Compound  Symmetry  Case  Functional  Remark  Result
Zn3CoSe4  I-42m  at 300 K  ML-DFT (r2SCAN)  -  isotopically pure lattice thermal conductivity 19 W/(m K)
monoclinic LaBi<sub>3</sub>Se<sub>6</sub>  P2<sub>1</sub>/m  Fe<sub>La</sub> defect, in the growth environment that most promotes this defect  ML-r²SCAN+rVV10 with HSE06 band edges  further charges may be stable  E<sub>form</sub> (E<sub>F</sub> at midgap) 1.3 eV